Estimated by a model fitted to DFT

Cl on Si's site next to interstitial C in diamond cubic Si [Fd-3m] was studied in ML-predicted HSE06, where its neutral complex dissociation energy equals 2.83 eV. Cu replacing a Hf atom next to Ti in place of one Hf atom in polar orthorhombic HfO2 was studied in ML-estimated HSE06, where its binding energy (positive if they attract) (Fermi level at mid-gap) equals 0.43 eV. Within ML-estimated HSE06, F on the O site paired with a K_i interstitial in quartz (SiO2) [P3221] is found to have a binding energy (positive if they attract) (F_O(-1) + K_i(+1) → F_O–K_i(0)) of 1.78 eV. Au on C's site next to P on C's site in diamond was studied in ML-HSE06 (remark: shallow levels aren't counted), where its ε(+1/0) referenced to the valence band edge equals 0.62 eV. Within ML-predicted HSE06, the Mn_Al-Sb_Al complex in α-Al2O3 is found to have a binding energy (positive if they attract) (Mn_Al(-1) + Sb_Al(+2) → Mn_Al–Sb_Al(+1)) of 1.25 eV. An extra Cu atom between lattice sites and one B atom in place of a host Zn atom on neighbouring sites in zinc-blende ZnSe was studied in ML-estimated HSE06, where its binding energy of the complex formed via B_Zn(+1) + Cu_i(-1) → B_Zn–Cu_i(0) equals 1.25 eV. The interstitial Se atom [+1] in SiGe, ordered as zinc blende (the real alloy is random) was studied in ML-r2SCAN, where its migration enthalpy equals 1.39 eV. K(B) diffusing via V(B), q = +1 in zinc-blende BAs was studied in ML-estimated r2SCAN, where its rate-limiting migration barrier equals 3.39 eV. The Ni_B-F_i complex in zinc-blende BN was studied in ML-HSE06, where its fixed-charge binding energy for Ni_B(-1) + F_i(-1) → Ni_B–F_i(-2) equals 0.22 eV. Within ML-estimated HSE06, I_int, q = +1 in cuprite Cu2O is found to have a migration barrier of 0.51 eV. Substitutional oxygen on the nitrogen sublattice next to a nitrogen atom at an interstitial site in β-Si3N4 was studied in ML-estimated HSE06 (remark: shallow levels aren't counted), where its ε(+2/+1) − E_V equals 0.02 eV. Re(i), q = 0 in HfZrO4 (ordered ferroelectric) was studied in ML-r2SCAN, where its migration enthalpy equals 1.89 eV. Within ML-estimated HSE06, a single C atom replacing O in the first coordination shell of a single Zr atom replacing Zn in wurtzite ZnO (remark: shallow levels aren't counted) is found to have a +4/+2 charge-state transition energy above the VBM of 0.06 eV. Vacancy-mediated calcium diffusion in SiC [P63mc] (4H, on C's site, paired with a vacancy of C, charge -2) was studied in ML-predicted r2SCAN, where its rate-limiting migration barrier equals 4.16 eV. Sb at a Si site paired with a missing N atom in sinoite (Si2N2O) was studied in surrogate HSE06, where its binding energy of the complex formed via Sb_Si(-1) + v_N(-2) → Sb_Si–v_N(-3) equals 1.58 eV. Within ML-predicted r2SCAN, diffusing La interstitials [+3] in ZnTe [F-43m] (zinc-blende) is found to have a migration barrier of 1.24 eV.